Surrogate-model predictions

| Compound | Symmetry | Case | Functional | Remark | Result |
|---|---|---|---|---|---|
| β-Ga2O3 | C2/m | Cu on Ga's site next to F on O's site | ML-estimated DFT-HSE06 | shallow levels aren't counted | transition level above valence band (0/-1) 2.39 eV |
| monoclinic ZrO2 | P21/c | La on Zr's site next to Sn on Zr's site | ML-predicted DFT-HSE06 | - | binding energy (positive if they attract) (La_Zr(+1) + Sn_Zr(+1) → La_Zr–Sn_Zr(+2)) 0.36 eV |